Estimates, from a fitted model

For each compound: ML-estimated coefficient of thermal conductivity [W/(m K)]; ML-estimated formation enthalpy [eV/at.]
MnRuO3, 5.2 -1.53
TiPdBr, 1.91 -0.85
ZnSb3, 2.68 -0.07
Mg0.6Cu0.4CO3, 5.2 -1.90
Ca3MoN4, 5.2 -1.12
Rb2BiAgBr6, 0.366 -1.22
C0.9B0.1, 243 0.06
DyNiAs, 8.3 -1.09
CsScSe2, 1.39 -1.84
Cu3VS3.7O0.3, 3.23 -0.66
Tl7BCl12, 0.297 -1.10
CrGeS3, 3.58 -0.69
Li0.5GePb1.4Mn0.35S4, 0.74 -0.66
Cu3NbS3.84Se0.16, 3.59 -0.71
SrI2(H2O)2, 1.10 -1.37
MnAg2SnS4, 0.88 -0.51
CuSbSeO, 1.16 -0.71
Ce3Co4Si5, 10.1 -0.76
PCoH6O5F, 1.77 -1.42
TbSbPd, 2.16 -1.22
PdBr, 8.1 -0.36
Sn2Te5Sb2, 0.54 -0.24
Zr0.82Y0.18O1.926, 2.06 -3.80
CaBe2Bi2, 6.0 -0.25
BaMg3SnAs4, 1.33 -0.73
NiAg2SnSe4, 0.57 -0.28
ZnH8Si0.5C1.5I2N4O2, 1.00 -0.65
LaAu2O4Cl, 3.46 -1.44
Er2Pb2O7, 1.55 -2.35
Er2Yb2Gd2Si6O21, 3.83 -3.53
Rb6WN4, 1.28 -0.35
KLu(WSe4)2, 1.25 -0.80